A fitted model's guesses for known or invented materials (not simulated directly):

According to ML-r2SCAN meta-GGA, ordered MgSe0.2S0.8 in P3m1 has an electronic permittivity of 3.9.
At the ML-r2SCAN meta-GGA level, ZnHf3 in Pm-3n shows a bulk modulus of 111 GPa.
At the ML-r2SCAN meta-GGA level, KCuZrTe3 in Cmcm shows a shear modulus of 17 GPa.
At the ML-r²SCAN+rVV10 level, Bi2GaLiRb2 in Ibam shows a predicted band gap of 0.5 eV.